Compound & Functional & n-type barrier height [eV] \\
\hline
AlN(11−20) (wurtzite type) covered by Pd(001) & ML-r2SCAN+rVV10 with HSE06 band edges & 3.5 \\